{"compound": "Pt4SnRu4", "space_group": "I4/mmm, tetragonal", "method": "ML-r2SCAN", "shear modulus μ [GPa]": 114}
{"compound": "Al2MgSiAs4", "space_group": "Pmn2_1, orthorhombic", "method": "ML-r2SCAN", "shear modulus μ [GPa]": 37.3}
{"compound": "AlGd3N", "space_group": "P-6m2, hexagonal", "method": "ML-r2SCAN+rVV10", "shear modulus μ [GPa]": 50}
{"compound": "ScAl10ZnIr12", "space_group": "C2/m", "method": "ML-r2SCAN", "shear modulus μ [GPa]": 126}
{"compound": "Sn5Ag2Co4Sr6Ba", "space_group": "P2_1, monoclinic", "method": "ML-r2SCAN", "shear modulus μ [GPa]": 21.4}
{"compound": "Ga3Ru4Ti2", "space_group": "P4mm, tetragonal", "method": "ML-r2SCAN", "shear modulus μ [GPa]": 103}
{"compound": "Zn4Al8Ti6Zr3", "space_group": "I4/mcm, tetragonal", "method": "ML-r2SCAN", "shear modulus μ [GPa]": 75}
{"compound": "ordered LiHg0.5Zn0.5I2", "space_group": "I-42m, tetragonal", "method": "ML-r2SCAN+rVV10", "shear modulus μ [GPa]": 5.6}